β-Al1.25In0.25Ga0.5O3/β-Al1.5In0.25Ga0.25O3 on β-Al0.25Ga1.75O3(010) was studied in an ML model of a dielectric-dependent hybrid + SOC (remark: this method failed a lab check), where its barrier height for electrons going from β-Al1.25In0.25Ga0.5O3 to β-Al1.5In0.25Ga0.25O3 equals 0.2 eV.
Within an ML model of a dielectric-dependent hybrid + SOC, the KNbO3/KNb0.5Ta0.5O3 heterojunction (substrate: NdScO3(001)) (remark: this method failed a lab check) is found to have a barrier height for electrons going from KNbO3 to KTa0.5Nb0.5O3 of 0.3 eV.
β-AlIn0.5Ga0.5O3/β-Al0.75Ga1.25O3 on β-Al0.5In0.25Ga1.25O3(001) was studied in an ML model of a dielectric-dependent hybrid + SOC (remark: this method failed a lab check), where its barrier height for electrons going from β-AlIn0.5Ga0.5O3 to β-Al0.75Ga1.25O3 equals 0.4 eV.
Within an ML model of a dielectric-dependent hybrid + SOC, β-In0.5Ga1.5O3/β-Ga2O3 on β-Ga2O3(010) (remark: this method failed a lab check) is found to have a barrier height for electrons going from β-In0.5Ga1.5O3 to β-Ga2O3 of 0.5 eV.